According to ML-RPBE, the (110) surface of OsIrZn2 (Fm-3m) has a CO adsorption energy using the revised PBE functional of Hammer, Hansen and Nørskov of -2.19 eV.
According to ML-DFT-r2SCAN, a (201) slab of Y2Pd3Ag4 intermetallic (C2/m) has a ΔE_ads(CO) at the r²SCAN level of -1.27 eV.
At the ML model of the study of adsorption in HSE06+D4 (starting from r2SCAN+rVV10's structures) level, a (110) slab of RhSn intermetallic (Pn-3m) shows an adsorption energy E_ads of CO calculated using HSE06 with the D4 dispersion correction of -1.50 eV.
At the ML-RPBE level, the (100) surface of SrLaAu10 (Pmmm) shows a RPBE-calculated oxygen adsorption energy ΔE_O* of -0.23 eV.
According to ML-DFT-r2SCAN, a (010) slab of enargite-type SbCu3S4 has a ΔE_ads(OH) at the r²SCAN level of 1.05 eV.
At the ML-RPBE level, a (10-11) slab of TaSn2 intermetallic (P6_222) shows a RPBE-calculated nitrogen adsorption energy ΔE_N* of -0.89 eV.
At the ML model of the study of adsorption in HSE06+D4 (starting from r2SCAN+rVV10's structures) level, a (131) slab of CaAl2Te2S2 (Cccm) shows a HSE06+D4 adsorption energy of oxygen of 0.51 eV.
At the ML model of the study of adsorption in HSE06 (starting from r2SCAN+rVV10's structures) level, a (103) slab of manganese vanadium oxide (Mn2V2O7) (P-1) shows a HSE06 adsorption energy of H of -0.71 eV.